Estimates for ideal, clean interfaces

formula; functional; remark; work of separation [J/m²]
pyrite-type PdSb2 (110) on cubic Si (110); estimated r2SCAN+rVV10; this method failed a lab check: work of separation; 2.29
orthorhombic Sc2S3 (001) on rhombohedral RbLuSe2 (10-14); estimated r2SCAN+rVV10; -; 0.6
tetragonal ZnSiAs2 (100) on tetragonal CaHCl (001); estimated r2SCAN+rVV10; -; 0.29
marcasite-type OsSb2 (110) on hexagonal Al5C3N (0001); estimated r2SCAN+rVV10; -; 0.57